Properties predicted by machine learning for materials that may not exist (not simulated directly).

crystal	space group	theory	static dielectric constant
triclinic calcium hafnium cadmium oxide (CaHf₉Cd₃O₂₅)	P1̄	ML-r2SCAN	19.3
LaScNi2Bi2	P-4m2	ML-r2SCANh	23.4
rhombohedral GeSb₂Te₄	R3m	ML-r2SCAN and r2SCAN+rVV10	110
triclinic Mg₅Al₃Fe₄BO₁₇	P1̄	ML-r2SCAN+U and HSE06	11.6